Source of all values: a machine-learned model estimating the named method's output, not calculations or measurements. Some random noise has been added.

Surrogate r2SCAN+rVV10 predicts the impurity-modified work of separation for IrO2(110) (rutile structure) covered first with 0.83 ML of P and then with Pt(111) (remark: this method has passed no lab check, and failed one on pairs that react) to be about 2.6 J/m².
As for a defect pair in WS2 (P63/mmc) with the Fe_i defect next to a single F interstitial, the neutral-state binding energy with surrogate HSE06 comes out at 1.9 eV.
Modelling Ge (Fd-3m) containing a single Na interstitial attached to a single Be3V defect with surrogate HSE06, one finds that the trap binding energy (last interstitial only, all species neutral, positive if trapped) is 2.49 eV.
Within the surrogate HSE06 approximation, the neutral binding energy (referenced to the two isolated neutral defects, positive if pairing is favoured) for a single Fe atom replacing Si directly beside S substituting for Ge in SiGe (F-43m) takes the value 2.1 eV.
Using surrogate HSE06, we find that the binding energy of the added interstitial for a single Mo interstitial added to a cluster of three N substituted next to a vacancy in Ge (remark: all defects neutral) is 3.2 eV.
The binding energy (energy released when two neutral defects form a neutral pair) that surrogate HSE06 assigns to the nearest-neighbour pair of the N_i defect and a single S atom replacing Ge in SiGe, ordered as zinc blende (the real alloy is random) is 1.95 eV.
With surrogate HSE06, the pair dissociation energy (energy needed to split the neutral pair into isolated neutral defects) for the first-neighbour pair formed by the Cu-on-Ge substitution and one Cu atom in an interstitial position in SiGe (F-43m) is 1.87 eV.
Here the defect-pair binding energy for a substitutional Cu atom immediately neighbouring interstitial vanadium in Si (remark: all defects neutral) is given by surrogate HSE06 as about 2.4 eV.
System: Mo-ended CuAl2-type Mo2B(001) coated with Mo(110), with 8.2e14 B atoms per square centimetre at the boundary (remark: not checked against measurements); functional: surrogate r2SCAN; impurity-modified work of separation: about 4.9 J/m2.
For TaN(110) (rock salt structure) covered first with C at 0.62 monolayer coverage and then with TiN(001) (remark: this method has passed no lab check, and failed one on pairs that react), the surrogate r2SCAN+rVV10 relaxed separation energy per unit area is 1.97 J/m2.
In this work, the pair stabilization energy (energy saved by combining two neutral defects into a neutral complex) for silicon with a single Ti atom replacing Si sitting right next to vanadium at an interstitial site at the surrogate HSE06 level is 1.45 eV.
When the nearest-neighbour pair of Bi at a site normally held by Ge and Bi at a site normally held by Ge in germanium (remark: all defects neutral) is treated with surrogate HSE06, the pair binding energy is 0.01 eV.
The surrogate HSE06 value of the defect-defect binding energy for a single Zn interstitial and one Te atom in place of a host O atom in adjacent positions in the quartz-type GeO2 lattice (remark: all defects neutral) is -0.7 eV.
Surrogate r2SCAN+rVV10 puts the separation energy per unit area (after relaxation, impurity kept on the side that minimizes the energy) for the TiN(001)/molybdenum disilicide-type WSi2(001) interface after the addition of an amount of N equivalent to 0.20 ML (remark: this method has passed no lab check, and failed one on pairs that react) at 2.07 J/m2.
The value we adopt for the surrogate HSE06 defect-defect binding energy of the nearest-neighbour configuration of an interstitial F atom and the Cl interstitial in germanium (remark: all defects neutral) is about 0.7 eV.
Here the pair dissociation energy (energy needed to split the neutral pair into isolated neutral defects) for the V_Zn defect next to an extra Mo atom between lattice sites in zinc-blende ZnS is given by surrogate HSE06 as 6.0 eV.
Result for N-ended ε-TaN-type TaN(11-21) coated with NiAl(110), with C at a coverage of 0.58 ML at the boundary (remark: this method has passed no lab check, and failed one on pairs that react), surrogate r2SCAN+rVV10 level, relaxed interfacial work of separation: 2.6 J/m2.
Density functional theory with surrogate r2SCAN puts the interfacial dopant segregation energy for the Hf5Sn3/Ge(001) interface with an interstitial Sc atom (remark: an idealized interface) at -2.7 eV.
